Estimates, from a fitted model

For each compound: ML-estimated enthalpy of formation from the elements [eV/atom]; ML-estimated volume per atom [Å³]; ML-estimated highest Γ-point phonon frequency [cm⁻¹]
ZrP2H4O9 is -2.2 11.2 2700
Ir0.62Cr0.38O2 is -1.3 10.2 750
O0.9Sn0.1 (Fm-3m, cubic) is -0.18 15.0 1300
Sc2AuF9 is -3.1 14.7 660
Ru3Se4 is -0.38 17.9 290
ScIn2 is -0.50 23 210
Cs2NdPdCl7 is -2.0 31 330
Li16.42N3.84O0.16 is -0.40 12.3 600
EuInCl6 is -1.9 27 310
Cu16S7 is -0.24 14.9 330
PrOF is -4.2 15.2 440
Ca2SmTaO6 is -3.5 13.4 770
LaZn3 is -0.36 21 190
CuO3 is -0.17 11.8 920
TmGe2Pd2 is -0.80 17.7 270
Ba2AlCu2Cl11 is -1.9 26 430
RbReS4 is -0.68 27 510
GdRu is -0.30 20 190
Rb2ScSn4 is -0.40 36 240
Mg(GaH4)2 is 0.00 13.7 2100
Au2C2 is 0.56 15.7 1400
CePd2Pb is -0.74 21 160
Cu8GeTe6 is -0.14 22 230
Cs3AlInP3 is -0.62 33 440